- Sr7YSn3Pt4 (P21/m): ML-DFT (r2SCAN) least unscreened plasma energy over polarisations 0.86 eV
- La6TiZnCo4 (P-6m2): ML-DFT (r2SCAN) least unscreened plasma energy over polarisations 2.02 eV
- FeCo3Pt2 (No. 65): ML-DFT (r2SCAN) least unscreened plasma energy over polarisations 5.59 eV
- BaB2P2Rh6 (No. 191): ML-DFT (r2SCAN) least unscreened plasma energy over polarisations 3.01 eV
- Ca4NiPt3 (No. 139): ML-DFT (r2SCAN) least unscreened plasma energy over polarisations 3.05 eV
- Ca2Fe3AgPd3Pt2 (No. 15): ML-DFT (r2SCAN) least unscreened plasma energy over polarisations 3.09 eV
- Ba3PtIn3Sn2 (No. 189): ML-DFT (r2SCAN) least unscreened plasma energy over polarisations 2.42 eV
- LaRbSi2 (No. 63): ML-DFT (r2SCAN) least unscreened plasma energy over polarisations 1.01 eV
- SrHf3Mn3Ga3Pd3 (No. 216): ML-DFT (r2SCAN) least unscreened plasma energy over polarisations 1.74 eV
- VWPt2 (P4/mmm): ML-DFT (r2SCAN) least unscreened plasma energy over polarisations 4.94 eV
- Hf5C4Te (P21/m): ML-DFT (r2SCAN) least unscreened plasma energy over polarisations 1.62 eV
- Pt2AuAl (No. 123): ML-DFT (r2SCAN) least unscreened plasma energy over polarisations 4.88 eV